Estimates, from a fitted model

Columns: ML-estimated lattice constant c [ångströms]; ML-estimated average volume per atom [Å³]
NaSbF5 (space group P4/n) | 8.1, 15.72
TmTl4Si2Ni (space group R-3m, No. 166) | 20.0, 21.7
ErFe3(ScO3)4 (space group R32, No. 155) | 11.7, 11.20
Ho6Cd21Co7 (space group P4/mbm, No. 127) | 4.75, 20.1
LaCdAgAs2 (space group P-3m1, No. 164) | 7.0, 23.8
Al5Co1.9Ta0.1 (space group P63/mmc, No. 194) | 8.9, 13.87
ErGa7Au3 (space group R-3c, No. 167) | 16.4, 17.93
Ba(NiSe)2 (space group I41/amd, No. 141) | 12.5, 21.0
CrCd0.8Ca0.2F6 (space group R-3, No. 148) | 15.0, 13.86
TiI4O12 (space group P42/n) | 7.3, 14.67
Ba3MnO5 (space group I4/mcm) | 12.3, 16.81
Na3Br6RhO12 (space group R-3m, No. 166) | 13.6, 16.47
La2SeS2 (space group P-3m1) | 9.7, 27.2
TbGe2Pd5 (space group I4/mmm) | 7.2, 16.41
Sr6As9S22O2 (space group R-3) | 11.2, 24.5
SiSe3S (space group P-31m) | 8.6, 26.0